Estimated by a model fitted to DFT

Q: What does ML-predicted r2SCAN meta-GGA give for the As–vacancy pair moving on the Te sublattice in zinc telluride (ZnTe) (F4̄3m) (zinc-blende, q = +1)?
A: The migration barrier is 1.59 eV.

Q: What does ML-predicted HSE06 hybrid DFT give for Ba on Ge's site next to Zr on Ge's site in rutile GeO2 (P42/mnm)?
A: The pair binding energy for (Ba(Ge)-Zr(Ge))²⁺ from Ba(Ge)²⁺ + Zr(Ge)⁰ (energy cost of separating the pair) is 0.33 eV.

Q: What does surrogate HSE06 hybrid DFT give for the (Se(O)–Y(Hf)) defect complex in monoclinic hafnium dioxide (P2₁/c) (remark: shallow levels aren't counted)?
A: The (3+/+) charge transition level above the VBM is 1.41 eV.

Q: What does estimated HSE06 hybrid DFT give for the (Ga(Si)–Ta(Si)) defect complex in sinoite (disilicon dinitride oxide)?
A: The pair binding energy for neutral defects (energy cost of separating the pair) is 4.4 eV.

Q: What does estimated HSE06 hybrid DFT give for O on N's site next to interstitial Be in wurtzite GaN (P63mc)?
A: The pair binding energy for Fermi energy at the conduction band edge (energy cost of separating the pair) is 0.04 eV.

Q: What does ML-estimated r2SCAN meta-GGA give for As migration by the vacancy mechanism in Al2O3 (C2/m) (θ-phase, on O's site, paired with a vacancy of O, charge +1)?
A: The migration barrier is 2.86 eV.

Task: estimate the ML-estimated r2SCAN meta-GGA result for Co migration by the interstitial mechanism in AlN (P63mc) (wurtzite, charge +2).
Answer: migration barrier 1.6 eV

Task: estimate the surrogate HSE06 hybrid DFT result for interstitial Co next to interstitial Cu in h-BN (P63/mmc) (remark: shallow levels aren't counted).
Answer: (4+/3+) charge transition level below the CBM 5.51 eV

Task: estimate the ML-HSE06 hybrid DFT result for the (Be(Ga)–Oᵢ) defect complex in monoclinic gallia.
Answer: pair binding energy for Fermi energy at the conduction band edge (energy cost of separating the pair) -0.6 eV

Task: estimate the ML-predicted r2SCAN meta-GGA result for W diffusing interstitially in carborundum (SiC) (P6₃mc) (4H, q = +1).
Answer: migration barrier 2.3 eV

Q: What does ML-predicted HSE06 hybrid DFT give for the (Al(Si)–Au(Si)) defect complex in diamond cubic elemental silicon (Fd3̄m) (remark: shallow levels aren't counted)?
A: The (+/0) charge transition level above the VBM is 0.13 eV.

Task: estimate the estimated HSE06 hybrid DFT result for the (Ti(W)–Cᵢ) defect complex in 2H-tungsten disulphide (P6₃/mmc) (remark: shallow levels aren't counted).
Answer: (0/-) charge transition level above the VBM 1.34 eV

Q: What does ML-r2SCAN meta-GGA give for Co diffusing interstitially in zirconium oxide (ZrO₂) (P2₁/c) (monoclinic, q = +2)?
A: The migration barrier is 3.15 eV.

Task: estimate the estimated HSE06 hybrid DFT result for the (Lu(Mg)–Nᵢ) defect complex in B1 magnesia.
Answer: pair binding energy for (Lu(Mg)-Nᵢ)⁰ from Lu(Mg)⁺ + Nᵢ⁻ (energy cost of separating the pair) 0.93 eV

Q: What does ML-estimated HSE06 hybrid DFT give for the (F(O)–Kᵢ) defect complex in low quartz (silicon dioxide)?
A: The pair binding energy for Fermi energy at the valence band edge (energy cost of separating the pair) is -0.86 eV.

Q: What does surrogate HSE06 hybrid DFT give for the (Inᵢ–Inᵢ) defect complex in bixbyite indium sesquioxide?
A: The pair binding energy for (Inᵢ-Inᵢ)⁰ from Inᵢ⁺ + Inᵢ⁺ + 2 e⁻ (energy cost of separating the pair) is 0.39 eV.

Task: estimate the ML-predicted HSE06 hybrid DFT result for the (S(Ge)–Oᵢ) defect complex in diamond-cubic germanium.
Answer: pair binding energy for (S(Ge)-Oᵢ)⁰ from S(Ge)⁰ + Oᵢ⁰ (energy cost of separating the pair) 0.62 eV

Task: estimate the surrogate r2SCAN meta-GGA result for vanadium diffusing interstitially in yttrium(III) oxide (Y₂O₃) (Ia3̄) (bixbyite, q = +5).
Answer: migration barrier 2.01 eV

Task: estimate the ML-HSE06 hybrid DFT result for the (W(Hf)–Feᵢ) defect complex in ordered Hf₀.₅Zr₀.₅O₂ (Pc) (alloy in an ordered configuration) (remark: shallow levels aren't counted).
Answer: (4-/5-) charge transition level above the VBM 5.57 eV

Task: estimate the ML-estimated HSE06 hybrid DFT result for Be on Ga's site next to F on As's site in zinc-blende GaAs (F-43m).
Answer: pair binding energy for (Be(Ga)-F(As))⁺ from Be(Ga)⁻ + F(As)²⁺ (energy cost of separating the pair) 1 eV